Surrogate-model predictions

Task: estimate the ML-estimated r²SCAN+rVV10 result for the YMg(100)/Ir<sub>3</sub>Si<sub>4</sub>(100) interface.
Answer: work of separation 3.87 J/m²